Estimates for ideal, clean interfaces

{"compound": "P-4m2 AlInAs2(112) [zincblende (110)] on Fm-3m PbS(110)", "method": "ML-estimated r2SCAN+rVV10", "work of separation per unit area [J/m2]": 1.04}
{"compound": "Pd4S(100)/ZnSe(110)", "method": "ML-estimated r2SCAN+rVV10", "remark": "this method failed a lab check: work of separation", "work of separation per unit area [J/m2]": 1.47}
{"compound": "Fm-3m ScS(100) on Im-3m Ta(110)", "method": "ML-estimated r2SCAN+rVV10", "work of separation per unit area [J/m2]": 2.33}
{"compound": "Ge(111)/MgV2O6(10-1)", "method": "ML-estimated r2SCAN+rVV10", "work of separation per unit area [J/m2]": 0.83}